Predictions of a model fitted to DFT for materials that may not exist (not first-principles results)

Formula & Functional & Remark & Average bond distance [Å] \\
\hline
a-HfO$_{2}$-CaO-TiO$_{2}$-P$_{2}$O$_{5}$ (molar ratio 79.6:13.3:5.1:2) & ML-r2SCAN+rVV10 & a learned potential made the glass & 2.123 \\
a-Nb$_{2}$O$_{5}$-Ta$_{2}$O$_{5}$-TiO$_{2}$ (molar ratio 55.4:23.2:21.4) & ML-r2SCAN+rVV10 & a learned potential made the glass & 1.953 \\
a-C$_{48}$Si$_{52}$ (2.861 g/cc) & ML-r2SCAN+rVV10 & a learned potential made the glass & 1.950 \\
a-Ge$_{0.89}$P$_{0.11}$O$_{1.14}$N$_{0.61}$ & ML-r2SCAN+rVV10 & a learned potential made the glass & 1.835 \\
a-Se$_{39}$Ge$_{32}$Te$_{24}$P$_{5}$ & ML-r2SCAN+rVV10 & a learned potential made the glass & 2.476 \\
a-Te$_{94}$In$_{6}$ & ML-r2SCAN+rVV10 & a learned potential made the glass & 2.869 \\
amorphous Si74N26 at 2.377 g/cm³ & ML-r2SCAN+rVV10 & a learned potential made the glass & 2.123 \\
amorphous Sb51Ge9Se24S16 & ML-r2SCAN+rVV10 & a learned potential made the glass & 2.660 \\
a-TiO$_{2}$-Nb$_{2}$O$_{5}$-ZnO (molar ratio 80.2:9.9:9.9) & ML-r2SCAN+rVV10 & a learned potential made the glass & 1.951 \\
amorphous Mo63Mg37 oxynitride with 24% N & ML-r2SCAN+rVV10 & a learned potential made the glass & 2.009 \\
glassy B-Li-O-N (cation ratio B:Li = 56:44, N/(N+O) = 0.1) & ML-r2SCAN+rVV10 & a learned potential made the glass & 1.717 \\
amorphous Te36S64 & ML-r2SCAN+rVV10 & a learned potential made the glass & 2.395 \\
a-SiO$_{2}$-Na$_{2}$O-ZrO$_{2}$-TiO$_{2}$ (molar ratio 55.6:18.3:17.8:8.3) & ML-r2SCAN+rVV10 & a learned potential made the glass & 2.016 \\
Co$_{54}$Ge$_{21}$Mg$_{15}$La$_{10}$ amorphous alloy & ML-r2SCAN meta-GGA & a learned potential made the glass & 2.759 \\
a-C$_{46}$Si$_{54}$ (2.861 g/cc) & ML-r2SCAN+rVV10 & a learned potential made the glass & 1.965 \\
a-B$_{0.75}$H$_{0.25}$ (2.102 g/cc) & ML-r2SCAN+rVV10 & a learned potential made the glass & 1.767 \\
a-Al$_{2}$O$_{3}$-ZrO$_{2}$-HfO$_{2}$ (molar ratio 29.9:48.1:22.1) & ML-r2SCAN+rVV10 & a learned potential made the glass & 2.005 \\
a-S$_{46}$Ga$_{40}$Ge$_{10}$Zr$_{4}$ & ML-r2SCAN+rVV10 & a learned potential made the glass & 2.392 \\
a-HfO$_{2}$-Al$_{2}$O$_{3}$-La$_{2}$O$_{3}$ (molar ratio 60.1:24.5:15.4) & ML-r2SCAN+rVV10 & a learned potential made the glass & 2.134 \\
a-ZrO$_{2}$-SiO$_{2}$-Ta$_{2}$O$_{5}$ (molar ratio 55.8:38.9:5.3) & ML-r2SCAN+rVV10 & a learned potential made the glass & 1.966 \\
amorphous Co55Al31Zr14 oxide & ML-r2SCAN+rVV10 & a learned potential made the glass & 1.965 \\
a-ZrO$_{2}$-Ta$_{2}$O$_{5}$-BaO (molar ratio 79.8:9.3:10.9) & ML-r2SCAN+rVV10 & a learned potential made the glass & 2.205 \\
amorphous Zr63Ta23La14 oxide & ML-r2SCAN+rVV10 & a learned potential made the glass & 2.164 \\
amorphous Si64Na26B10 oxide & ML-r2SCAN+rVV10 & a learned potential made the glass & 1.851 \\
amorphous Cr77Si12Ti11 oxide & ML-r2SCAN+rVV10 & a learned potential made the glass & 1.846 \\
a-As$_{55}$Se$_{35}$P$_{10}$ & ML-r2SCAN+rVV10 & a learned potential made the glass & 2.431 \\
a-Se$_{36}$Ga$_{33}$S$_{16}$As$_{15}$ & ML-r2SCAN+rVV10 & a learned potential made the glass & 2.410 \\
amorphous B63H30N7 at 2.044 g/cm³ & ML-r2SCAN+rVV10 & a learned potential made the glass & 1.742 \\
a-P$_{0.65}$Mg$_{0.35}$O$_{1.61}$N$_{0.24}$ & ML-r2SCAN+rVV10 & a learned potential made the glass & 1.779 \\
Ti$_{56}$Ni$_{35}$Si$_{9}$ amorphous alloy & ML-r2SCAN meta-GGA & a learned potential made the glass & 2.728 \\
amorphous Zr31Cu30Hf20Ti19 & ML-r2SCAN meta-GGA & a learned potential made the glass & 2.965 \\
Sr$_{79}$B$_{21}$ amorphous alloy & ML-r2SCAN meta-GGA & a learned potential made the glass & 3.498 \\